Surrogate-model predictions

{"compound": "InI(010) on Li2AgSb(100)", "method": "ML-estimated r2SCAN+rVV10", "ideal work of separation [J m⁻²]": 0.7}
{"compound": "K3Sb(0001) on CaZn2P2(0001)", "method": "ML-estimated r2SCAN+rVV10", "ideal work of separation [J m⁻²]": 0.5}